# Estimates from a network trained on simulations for possibly hypothetical materials (not first-principles results)

MgSe$_{0.0625}$S$_{0.9375}$/AlSb$_{0.125}$P$_{0.875}$ interface on ZnSe$_{0.9375}$Te$_{0.0625}$(001) by ML-HSE06 + spin-orbit coupling (remark: this method failed a lab check) → barrier height for electrons going from MgS$_{0.9375}$Se$_{0.0625}$ to AlP$_{0.875}$Sb$_{0.125}$ -0.5 eV